Output of a DFT surrogate for known or invented materials (not first-principles results)

formula & space group & case & method & remark & result \\
\hline
Ag₂HgSnS₄ & I-42m & Coᵢ & an ML model of the study of a defect (r2SCAN, against HSE06's band edges) & further charges may be stable & defect formation energy (DFE) with EF at the center of the band gap, under defect-favoring growth conditions 1.19 eV \\
Tm₂CdS₄ & Pnma & - & ML-r2SCAN meta-GGA & - & static relative permittivity 13.5 \\
MgRhIn₃ & Cmcm & - & ML-r2SCAN meta-GGA & - & modulus of elasticity in shear 30.3 GPa \\
amorphous La30Ti26Nb23Zr21 oxide & - & - & ML-r2SCAN+rVV10 & a learned potential made the glass & gravimetric density 5.23 g cm⁻³ \\